non-crystalline Zn28.6P9.2B4.2O58 | ML-r²SCAN with HSE06's shift (remark: a learned potential made the glass; this method failed a lab check) | estimated Tauc band gap 3.78 eV
non-crystalline niobium-arsenic-selenium (28 at.% Nb, 16 at.% As and 56 at.% Se) | ML-r²SCAN with HSE06's shift (remark: a learned potential made the glass; this method failed a lab check) | estimated Tauc band gap 1.68 eV